Surrogate-model predictions for possibly hypothetical materials.

ML-r2SCAN run on Mg3PON3 (Pmn2_1), N and Mg on each other's sites, charge: 0 finished: swap energy ΔE_swap for two nearby atoms = 9.18 eV
ML-r2SCAN run on Sc4MgB4ON2 (0001) (P3m1) finished: γ_surf = 1.48 J m⁻²
ML-HSE06 run on Zn3SnPN5 (P2_1), In at the Sn position (In_Sn) (remark: further charges may be stable) finished: acceptor ionization energy (0/-1) = 0.24 eV
ML-r2SCAN run on MgGa3SnP5 (Cm), Sn and Mg on each other's sites, charge: 0 finished: swap energy ΔE_swap for two nearby atoms = 0.47 eV